These calculated values have been blurred a little, so none is exact

With approximate HSE06, we obtain for a single H interstitial paired with one H atom in an interstitial position at nearest-neighbour distance in α-Al2O3 (R-3c) a neutral binding energy of 3.89 eV. With approximate HSE06, we obtain for the C_N-V_Ga pair in alpha-GaN (remark: C_N–v_Ga(+2) can rearrange into a lower defect; C_N–v_Ga can rearrange into a lower defect) a pair binding energy (C_N(+1) + v_Ga(+1) → C_N–v_Ga(+2)) of 5.33 eV. Calculations on a nearest-neighbor pair of Sc on the Al site and Ge on the Al site in wurtzite AlN with approximate HSE06 yield a stabilization energy of the pair in Ge_Al(+1) + Sc_Al(0) → Ge_Al–Sc_Al(+1) of -0.33 eV. With approximate HSE06, we obtain for Be substituting for B in the first coordination shell of Be substituting for B in bulk hexagonal BN an energy lowering upon pairing, Be_B(0) + Be_B(0) → Be_B–Be_B(0) of 0.66 eV. With approximate HSE06, we obtain for a complex of Al in place of one Si atom and substitutional B on the C sublattice in 4H-SiC a complex binding energy for total charge 0 of 1.15 eV. Calculations on the La_Hf substitutional defect next to N on the O sublattice in HfZrO4 (Pc) (an ordered alloy) with approximate HSE06 yield a binding energy associated with La_Hf(-1) + N_O(+3) → La_Hf–N_O(+2) of 1.26 eV. With approximate HSE06, we obtain for Nb on the Hf sublattice with one La atom in place of a host Hf atom as its nearest neighbour in monoclinic HfO2 (P21/c) (remark: the host may rearrange around La_Hf(+1)) a binding energy (positive if they attract) (La_Hf(+1) + Nb_Hf(+1) → La_Hf–Nb_Hf(+2)) of -0.29 eV. With approximate HSE06, we obtain for Ge substituting for Si immediately neighbouring As substituting for Si in α-quartz SiO2 a neutral complex dissociation energy of 0.57 eV. Calculations on Pt on Si's site next to interstitial Li in c-Si with approximate HSE06 yield a binding energy of the complex formed via Pt_Si(-1) + Li_i(+1) + e⁻ → Pt_Si–Li_i(-1) of 1.27 eV. With approximate HSE06, we obtain for Be on Ga's site next to a vacancy of Ga in zinc-blende GaAs (F-43m) (remark: Be_Ga–v_Ga can rearrange into a lower defect; v_Ga can rearrange into a lower defect) a pair binding energy at total charge -3 of -0.29 eV. Calculations on N on O's site next to interstitial H in baddeleyite (ZrO2) with approximate HSE06 (remark: N_O–H_i(+6) may not be converged) yield a binding energy (positive if they attract) (N_O(+5) + H_i(+1) → N_O–H_i(+6)) of -0.35 eV. Calculations on N on the O site next to a H atom at an interstitial site in hafnon (HfSiO4) with approximate HSE06 (remark: N_O–H_i(+6) may not be converged; the host may rearrange around N_O–H_i(+6); N_O(+5) may not be converged; the host may rearrange around N_O(+5)) yield a complex binding energy for total charge +6 of -1.42 eV. With approximate HSE06, we obtain for a nearest-neighbor pair of an O_i interstitial and an oxygen interstitial in InGaZnO4 (P2/m) (an ordered alloy) a binding energy of the pair in charge state 0 of -0.61 eV. With approximate HSE06, we obtain for the nearest-neighbour configuration of Ag occupying one Zn site and the V_O defect in zincite (ZnO) a binding energy (positive if they attract) (Ag_Zn(-1) + v_O(0) → Ag_Zn–v_O(-1)) of 1.17 eV. With approximate HSE06, we obtain for a nearest-neighbor pair of silicon on the germanium site and a Ga_Ge substitution in rutile GeO2 an association energy for Ga_Ge(-1) + Si_Ge(0) → Ga_Ge–Si_Ge(-1) of 0.33 eV. With approximate HSE06, we obtain for Al on Ge's site next to Ga on Ge's site in diamond-cubic Ge (Fd-3m) a binding energy when E_F lies at mid-gap of -0.75 eV. With approximate HSE06, we obtain for the Ga monovacancy as a nearest neighbour of N at a site normally held by O in beta-Ga2O3 (remark: N_O–v_Ga can rearrange into a lower defect; v_Ga(+1) can rearrange into a lower defect; the host may rearrange around v_Ga(+1); v_Ga can rearrange into a lower defect) a reaction energy gain for N_O(+2) + v_Ga(+1) → N_O–v_Ga(+3) of 5.47 eV. Calculations on a single B atom replacing Si and a single B atom replacing Si side by side in β-Si3N4 (P63/m) with approximate HSE06 (remark: the host may rearrange around B_Si–B_Si(+1)) yield a stabilization energy of the pair in B_Si(0) + B_Si(0) + h⁺ → B_Si–B_Si(+1) of 1.8 eV.